At the ML-r²SCAN level, Pd9MoCu2Ga4Ba in P4/mmm, no. 123 shows a ħω_p (intraband, unscreened) of 3.63 eV.